# Approximate values from a learned model for known or invented materials

Within ML-r2SCAN with HSE06's shift, glassy (Ga2O3)0.435(SnO2)0.473(In2O3)0.092 (remark: a learned potential made the glass; this method failed a lab check) is found to have a refractive index (633 nm) of 1.989.
Within ML-r2SCAN with HSE06's shift, glassy Te0.91Hf0.09ON0.667 (remark: a learned potential made the glass; this method failed a lab check) is found to have a refractive index (633 nm) of 2.295.
Within ML-r2SCAN with HSE06's shift, amorphous Sn68Ga24Zn8 oxide (remark: a learned potential made the glass; this method failed a lab check) is found to have a refractive index (633 nm) of 2.045.
glassy 78TeO2·16.5Nb2O5·5.5Ta2O5 was studied in ML-r2SCAN with HSE06's shift (remark: a learned potential made the glass; this method failed a lab check), where its refractive index (633 nm) equals 2.192.
glassy P0.65Nb0.35O0.682N1.212 was studied in ML-r2SCAN with HSE06's shift (remark: a learned potential made the glass; this method failed a lab check), where its refractive index (633 nm) equals 2.226.
Within ML-r2SCAN with HSE06's shift, amorphous In76Zn13Si11 oxide (remark: a learned potential made the glass; this method failed a lab check) is found to have a refractive index (633 nm) of 2.049.
Within ML-r2SCAN with HSE06's shift, glassy Ge52C48 (ρ = 2.454 g/cm³) (remark: a learned potential made the glass; this method failed a lab check) is found to have a refractive index (633 nm) of 3.05.
glassy 69.3GeO2·23.5Al2O3·7.2Ta2O5 was studied in ML-r2SCAN with HSE06's shift (remark: a learned potential made the glass; this method failed a lab check), where its refractive index (633 nm) equals 1.732.
Within ML-r2SCAN with HSE06's shift, amorphous N45H34B10Hf11 at 2.708 g/cm³ (remark: a learned potential made the glass; this method failed a lab check) is found to have a refractive index (633 nm) of 2.232.
glassy Al0.89Ti0.11O0.358N0.798 was studied in ML-r2SCAN with HSE06's shift (remark: a learned potential made the glass; this method failed a lab check), where its refractive index (633 nm) equals 2.102.
glassy 85.2Al2O3·14.8BaO was studied in ML-r2SCAN with HSE06's shift (remark: a learned potential made the glass; this method failed a lab check), where its refractive index (633 nm) equals 1.674.
glassy 37Ta2O5·42.5HfO2·20.5B2O3 was studied in ML-r2SCAN with HSE06's shift (remark: a learned potential made the glass; this method failed a lab check), where its refractive index (633 nm) equals 1.973.